Machine-learning estimates, not calculations

estimated r2SCAN+rVV10 run on tetragonal Sr2ZnN2(001)/trigonal SrMg2As2(10-11) stack finished: interfacial work of separation = 0.75 J m⁻²
estimated r2SCAN+rVV10 run on Pnma Ru4Si3(001) on R-3c LaCuO3(01-12) finished: interfacial work of separation = 4.18 J m⁻²
estimated r2SCAN+rVV10 run on monoclinic TiO(001)/orthorhombic TiSi(110) stack finished: interfacial work of separation = 2.46 J m⁻²
estimated r2SCAN+rVV10 run on Pm-3m LaPb3(100) on Cmmm Nb5B6(010) finished: interfacial work of separation = 2.54 J m⁻²